Within an ML model of the study of a defect (r²SCAN, against HSE06's band edges), In on Ru's site in Ru2SeS3 in P21 (remark: further charges may be stable) is found to have a defect formation energy at mid-gap under the most favorable growth conditions of 1.47 eV.
Cd vacancy in CdAuS2 in P-1 (in the growth that favours it most) was studied in ML-r²SCAN+rVV10 with HSE06 band edges (remark: further charges may be stable), where its formation energy with the Fermi level at midgap equals 1.08 eV.
Tb vacancy in Tb2Se3 in Pnma (in the growth that favours it most) was studied in ML-r²SCAN with HSE06 band edges (remark: further charges may be stable), where its formation energy with the Fermi level at midgap equals 1.70 eV.
V on Nb's site in LuNbO4 in I41/a (in the growth that favours it most) was studied in ML-r²SCAN with HSE06 band edges (remark: further charges may be stable), where its formation energy with the Fermi level at midgap equals 0.10 eV.
Interstitial H in Cd14SnSe16 in Cmm2 was studied in an ML model of the study of a defect (r²SCAN+rVV10, against HSE06's band edges) (remark: further charges may be stable), where its defect formation energy at mid-gap under the most favorable growth conditions equals 1.11 eV.
Within ML-r²SCAN+rVV10 with HSE06 band edges, an oxygen vacancy (V_O) in aluminum monoxide (AlO) in C2/m (under the most favorable growth conditions for the defect) (remark: further charges may be stable) is found to have a formation energy with the Fermi level at midgap of 1.52 eV.
Within ML-r²SCAN with HSE06 band edges, a silicon-on-beryllium antisite (Si_Be) in Be2GeSiN4 in I-4 (under the most favorable growth conditions for the defect) (remark: further charges may be stable) is found to have a formation energy with the Fermi level at midgap of 1.24 eV.
A zirconium dopant on a bismuth site (Zr_Bi) in bismuth disulfide (BiS2) in C2/m was studied in an ML model of the study of a defect (r²SCAN+rVV10, against HSE06's band edges) (remark: further charges may be stable), where its defect formation energy at mid-gap under the most favorable growth conditions equals 1.26 eV.